# Learned estimates of DFT results for real and hypothetical materials

When trigonal Sr2SeBr2 (P-3m1) is calculated with ML-HSE06, the estimated band gap is 4.31 eV.

When Y2Ca2Bi2Se (I4/mmm) is calculated with ML-HSE06, the estimated band gap is 0.00 eV.